Provenance: each value below was estimated by a machine-learned model emulating the named method, and none was calculated or measured. Some random noise has been added.

The table lists the ML-estimated r2SCAN interfacial work of separation for an interface holding a sheet density of 4.3e14 O atoms per cm² between Cu(111) and scheelite-type HfGeO4(001) (remark: not checked against measurements) as about 0.9 J/m².
At the ML-estimated r2SCAN level, the relaxed work of separation for the interface between Nb(110) and rock salt-type TiN(001) containing N at 13.4 atoms per nm² (remark: not checked against measurements) is about 0.6 J/m2.
Within the ML-estimated r2SCAN approximation, the relaxed separation energy per unit area for Pd(001) on rutile-type SnO2(101) with a sheet density of 3.1e14 H atoms per cm² where the two meet (remark: not checked against measurements) takes the value about 1.4 J/m².
The entry for Ag(111) bonded to Zr-ended ZrB2(0001) (aluminium diboride structure) with 6.6e14 atoms/cm² of N in between (remark: this method has passed no lab check, and failed one on pairs that react) records the ML-estimated r2SCAN+rVV10 work of separation after relaxation as about 1.74 J/m2.
Entry for Ag(001) in contact with rock salt-type TiN(110) across an interface containing 0.89 ML of H (remark: this method has passed no lab check, and failed one on pairs that react): ML-estimated r2SCAN+rVV10 relaxed interfacial work of separation = 1.24 J/m2.
When Cr(110) bonded to HfO2(-111) (baddeleyite structure) with 8.0e14 atoms/cm² of F in between (remark: this method failed a lab check: a work of adhesion's change between two substrates) is treated with ML-estimated r2SCAN+rVV10, the relaxed work of separation (impurity left on the energetically preferred surface) is 1.1 J/m².
ML-estimated r2SCAN puts the relaxed separation energy per unit area for Al(001) on polar orthorhombic hafnia-type ZrO2(100) with a sheet density of 1.3e15 Cl atoms per cm² where the two meet (remark: not checked against measurements) at about 0.81 J/m2.
Entry for Cu(111) in contact with N-ended tungsten carbide-type TaN(0001) across an interface containing H impurities at 7.7e14 cm⁻² (remark: this method has passed no lab check, and failed one on pairs that react): ML-estimated r2SCAN+rVV10 impurity-modified work of separation = 0.91 J/m2.
In the ML-estimated r2SCAN description of the TiN(001)/La-ended X1 oxyorthosilicate-type La2SiO5(010) interface with O at 9.7 atoms per nm² (remark: not checked against measurements), the relaxed interfacial work of separation is 1.16 J/m2.
